Predictions of a model fitted to DFT for real and hypothetical materials (not calculations).

## amorphous Al2O3–crystalline OsTa interface, with 2 O/nm² at the interface
ML-r2SCAN meta-GGA results
remark: a learned potential made the glass; this method failed a lab check
effective work function: 4.45 eV

## Ni3Au on amorphous Al2O3
ML-r2SCAN meta-GGA results
remark: a learned potential made the glass; this method failed a lab check
effective work function: 4.59 eV

## amorphous ZrO2–Sb3Co interface, with 2 O/nm² at the interface
ML-r2SCAN meta-GGA results
remark: a learned potential made the glass; this method failed a lab check
effective work function: 4.80 eV

## amorphous HfO2–Mo3Co interface, with 7 O/nm² at the interface
ML-r2SCAN meta-GGA results
remark: a learned potential made the glass; this method failed a lab check
effective work function: 4.52 eV

## amorphous ZrO2–largely disordered Ni3Zr interface
ML-r2SCAN meta-GGA results
remark: a learned potential made the glass; this method failed a lab check
effective work function: 3.81 eV

## amorphous HfO2–crystalline HfVN2 interface
ML-r2SCAN meta-GGA results
remark: a learned potential made the glass; this method failed a lab check
effective work function: 3.52 eV

## amorphous SiO2–IrMg interface
ML-r2SCAN meta-GGA results
remark: a learned potential made the glass; this method failed a lab check
effective work function: 3.34 eV

## amorphous ZrO2–crystalline Hf3ScN4 interface, with 2 O/nm² at the interface
ML-r2SCAN meta-GGA results
remark: a learned potential made the glass; this method failed a lab check
effective work function: 3.53 eV

## amorphous HfSiO4–Sc3Nb interface, with 4.5 O/nm² at the interface
ML-r2SCAN meta-GGA results
remark: a learned potential made the glass; this method failed a lab check
effective work function: 3.74 eV

## amorphous HfSiO4–largely disordered W3Ca interface
ML-r2SCAN meta-GGA results
remark: a learned potential made the glass; this method failed a lab check
effective work function: 3.74 eV

## Nb3Ir on amorphous HfO2
ML-r2SCAN meta-GGA results
remark: a learned potential made the glass; this method failed a lab check
effective work function: 3.78 eV

## Ta3Tc on amorphous ZrO2
ML-r2SCAN meta-GGA results
remark: a learned potential made the glass; this method failed a lab check
effective work function: 3.96 eV

## amorphous SiO2–largely disordered RuZr interface
ML-r2SCAN meta-GGA results
remark: a learned potential made the glass; this method failed a lab check
effective work function: 3.58 eV

## amorphous Al2O3–crystalline TaAlN2 interface
ML-r2SCAN meta-GGA results
remark: a learned potential made the glass; this method failed a lab check
effective work function: 4.03 eV

## Ag3Ti on amorphous HfO2 with 7 O/nm² between them
ML-r2SCAN meta-GGA results
remark: a learned potential made the glass; this method failed a lab check
effective work function: 4.52 eV

## amorphous ZrO2–crystalline Zr3YN4 interface, with 7 O/nm² at the interface
ML-r2SCAN meta-GGA results
remark: a learned potential made the glass; this method failed a lab check
effective work function: 4.11 eV

## amorphous Al2O3–Pb3Zr interface
ML-r2SCAN meta-GGA results
remark: a learned potential made the glass; this method failed a lab check
effective work function: 4.05 eV

## amorphous Al2O3–Ba3Ni interface
ML-r2SCAN meta-GGA results
remark: a learned potential made the glass; this method failed a lab check
effective work function: 3.23 eV

## amorphous Al2O3–Hf3Ru interface
ML-r2SCAN meta-GGA results
remark: a learned potential made the glass; this method failed a lab check
effective work function: 3.68 eV

## crystalline MoV on amorphous HfSiO4 with 4.5 O/nm² between them
ML-r2SCAN meta-GGA results
remark: a learned potential made the glass; this method failed a lab check
effective work function: 4.41 eV

## amorphous HfO2–Cd3Ti interface, with 7 O/nm² at the interface
ML-r2SCAN meta-GGA results
remark: a learned potential made the glass; this method failed a lab check
effective work function: 4.22 eV

## amorphous Al2O3–crystalline Mo3TcN4 interface
ML-r2SCAN meta-GGA results
remark: a learned potential made the glass; this method failed a lab check
effective work function: 3.91 eV

## amorphous ZrO2–Os3Lu interface
ML-r2SCAN meta-GGA results
remark: a learned potential made the glass; this method failed a lab check
effective work function: 3.85 eV

## amorphous SiO2–IrTi interface
ML-r2SCAN meta-GGA results
remark: a learned potential made the glass; this method failed a lab check
effective work function: 3.95 eV

## amorphous Al2O3–crystalline IrPb interface, with 2 O/nm² at the interface
ML-r2SCAN meta-GGA results
remark: a learned potential made the glass; this method failed a lab check
effective work function: 4.63 eV

## amorphous Al2O3–TcSi interface, with 4.5 O/nm² at the interface
ML-r2SCAN meta-GGA results
remark: a learned potential made the glass; this method failed a lab check
effective work function: 4.89 eV

## Os3Zr on amorphous ZrO2
ML-r2SCAN meta-GGA results
remark: a learned potential made the glass; this method failed a lab check
effective work function: 4.09 eV

## amorphous ZrO2–WSi interface, with 2 O/nm² at the interface
ML-r2SCAN meta-GGA results
remark: a learned potential made the glass; this method failed a lab check
effective work function: 4.25 eV

## amorphous HfO2–crystalline CuTa interface
ML-r2SCAN meta-GGA results
remark: a learned potential made the glass; this method failed a lab check
effective work function: 3.86 eV

## amorphous HfO2–Cr3Sc interface
ML-r2SCAN meta-GGA results
remark: a learned potential made the glass; this method failed a lab check
effective work function: 3.46 eV

## amorphous HfO2–MnRu interface
ML-r2SCAN meta-GGA results
remark: a learned potential made the glass; this method failed a lab check
effective work function: 4.27 eV